Pb(001) coating on BaO-terminated BaTiO3(001) / ML-r2SCAN+rVV10 with HSE06 band edges / n-type SBH: 2.10 eV
CuZn(110) coating on CdF2(111) / ML-r2SCAN+rVV10 with HSE06 band edges / n-type SBH: 0.43 eV
Mo(110) coating on GaN(10−10) / ML-r2SCAN+rVV10 with HSE06 band edges / n-type SBH: 1.13 eV
La(111) coating on LiTaO3(11−20) / ML-r2SCAN+rVV10 with HSE06 band edges / n-type SBH: 0.72 eV
W(110) on CaO(110) (rock salt structure) / ML-r2SCAN+rVV10 with HSE06 band edges / n-type SBH: 1.44 eV
Rh(111) coating on ScPO4(100) / ML-r2SCAN+rVV10 with HSE06 band edges / n-type SBH: 2.49 eV
NiAl(110) on NaF(001) (rock salt structure) / ML-r2SCAN+rVV10 with HSE06 band edges / n-type SBH: 3.32 eV
CuAu(101) on Sc2Si2O7(110) (thortveitite structure) / ML-r2SCAN+rVV10 with HSE06 band edges / n-type SBH: 2.22 eV
Pt(001) coating on Ca-terminated CaTiO3(010) / ML-r2SCAN+rVV10 with HSE06 band edges / n-type SBH: 1.53 eV
Pt(111) coating on KMgF3(110) / ML-r2SCAN+rVV10 with HSE06 band edges / n-type SBH: 4.47 eV
Mg(0001) coating on Ti-terminated CaTiO3(010) / ML-r2SCAN+rVV10 with HSE06 band edges / n-type SBH: 0.07 eV
Cd(0001) coating on SrHfO3(001) / ML-r2SCAN+rVV10 with HSE06 band edges / n-type SBH: 2.02 eV
Nb(110) coating on NaF(001) / ML-r2SCAN+rVV10 with HSE06 band edges / n-type SBH: 2.41 eV
Os(0001) coating on rutile-structured SiO2(100) / ML-r2SCAN+rVV10 with HSE06 band edges / n-type SBH: 3.04 eV
CuZn(110) on TiO2-ended BaTiO3(001) (cubic perovskite structure) / ML-r2SCAN+rVV10 with HSE06 band edges / n-type SBH: 0.04 eV
Sr(111) on Al2O3(100) (β-gallia structure) / ML-r2SCAN+rVV10 with HSE06 band edges / n-type SBH: 1.06 eV